Neural-network predictions (not first-principles results):

At the ML-DFT-r2SCAN level, BiGaOS2 (Pca21) shows an arithmetic mean of the phonon frequencies of 232 cm^-1.
At the ML-DFT-r2SCAN level, Na10LaInO8 (C2/m) shows an arithmetic mean of the phonon frequencies of 252 cm^-1.
According to ML-r2SCAN+rVV10, PPd2S6 (C2/m) has an arithmetic mean of the phonon frequencies of 253 cm^-1.
According to ML-DFT-r2SCAN, Mg2S2Cl3 (P-1) has an arithmetic mean of the phonon frequencies of 213 cm^-1.
At the ML-DFT-r2SCAN level, Pd3B (I-4) shows an arithmetic mean of the phonon frequencies of 207 cm^-1.
According to ML-DFT-r2SCAN, GaZr4O3 (P63/mmc) has an arithmetic mean of the phonon frequencies of 263 cm^-1.
At the ML-DFT-r2SCAN level, LaY2Fe7Ir8 (R-3) shows an arithmetic mean of the phonon frequencies of 152 cm^-1.
At the ML-DFT-r2SCAN level, NiZr2Zn (P4/mmm) shows an arithmetic mean of the phonon frequencies of 141 cm^-1.
At the ML-r2SCAN+rVV10 level, YSbO3 (P21/m) shows an arithmetic mean of the phonon frequencies of 315 cm^-1.
At the ML-r2SCAN+rVV10 level, HgZn4Te5 (P3m1) shows an arithmetic mean of the phonon frequencies of 118 cm^-1.
At the ML-DFT-r2SCAN level, Ba2YTcO6 (Fm-3m) shows an arithmetic mean of the phonon frequencies of 282 cm^-1.
At the ML-DFT-r2SCAN level, BaCa3In8Si8O32 (Pnma) shows an arithmetic mean of the phonon frequencies of 430 cm^-1.
At the ML-DFT-r2SCAN level, PdAl2AsSe2 (I-4m2) shows an arithmetic mean of the phonon frequencies of 190 cm^-1.
According to ML-DFT-r2SCAN, Ba2SnN2 (Cmce) has an arithmetic mean of the phonon frequencies of 193 cm^-1.
At the ML-r2SCAN+rVV10 level, InGeTe3 (C2/m) shows an arithmetic mean of the phonon frequencies of 111 cm^-1.
At the ML-DFT-r2SCAN level, HfMg3P4Se15 (Pmn21) shows an arithmetic mean of the phonon frequencies of 187 cm^-1.
According to ML-DFT-r2SCAN, Bi2CuZnAs2O2 (P-4m2) has an arithmetic mean of the phonon frequencies of 178 cm^-1.
At the ML-DFT-r2SCAN level, Cu3Si (Pmmn) shows an arithmetic mean of the phonon frequencies of 184 cm^-1.
At the ML-DFT-r2SCAN level, NH4CaBr3 (P21) shows an arithmetic mean of the phonon frequencies of 773 cm^-1.
At the ML-DFT-r2SCAN level, MgSc2Si3O10 (P21/m) shows an arithmetic mean of the phonon frequencies of 482 cm^-1.
According to ML-DFT-r2SCAN, AlGa2Ag3S6 (P-42m) has an arithmetic mean of the phonon frequencies of 204 cm^-1.
According to ML-DFT-r2SCAN, CsRbC4N6 (C2/c) has an arithmetic mean of the phonon frequencies of 564 cm^-1.
At the ML-DFT-r2SCAN level, Ba8AuN4 (F-43m) shows an arithmetic mean of the phonon frequencies of 130 cm^-1.
According to ML-r2SCAN+rVV10, CsSnAsS5 (I4/m) has an arithmetic mean of the phonon frequencies of 191 cm^-1.
At the ML-DFT-r2SCAN level, Ti4Ga3N (R-3m) shows an arithmetic mean of the phonon frequencies of 247 cm^-1.
According to ML-r2SCAN+rVV10, Rb2TiI6 (Fm-3m) has an arithmetic mean of the phonon frequencies of 81 cm^-1.
At the ML-DFT-r2SCAN level, In7AlAs8 (F-43m) shows an arithmetic mean of the phonon frequencies of 155 cm^-1.
According to ML-DFT-r2SCAN, Zr2Cu (I4/mcm) has an arithmetic mean of the phonon frequencies of 136 cm^-1.
At the ML-DFT-r2SCAN level, Rb2U3ZrO12 (R-3m) shows an arithmetic mean of the phonon frequencies of 296 cm^-1.
At the ML-DFT-r2SCAN level, AgBS2 (I-42d) shows an arithmetic mean of the phonon frequencies of 305 cm^-1.
At the ML-r2SCAN+rVV10 level, HgAl2Te3S (P1) shows an arithmetic mean of the phonon frequencies of 169 cm^-1.
At the ML-DFT-r2SCAN level, Ca2TiO4 (P4122) shows an arithmetic mean of the phonon frequencies of 347 cm^-1.